| Compound | Symmetry | Case | Method | Remark | Result |
|---|---|---|---|---|---|
| amorphous Fe$_{0.55}$Si$_{0.23}$B$_{0.22}$ | - | - | ML-DFT-r2SCAN | a learned potential made the glass | mass density (ρ) 6.39 g/cm^3 |
| Tl3ScCl6 | P21/c | - | ML-r2SCAN+U | without LO-TO splitting | ω$_{max}$(Γ) 308 cm-1 |
| orthorhombic TaNi$_2$Si$_2$ | Pnma | single Ni ↔ Ta site swap, charge: 0 | ML-r2SCAN+rVV10 | - | formation energy of a close antisite pair 2.55 eV |
| tetragonal Sr$_5$Sb$_2$OS | P4/mmm | - | ML-r2SCAN+rVV10 | - | m$_e$* 0.31 m_e |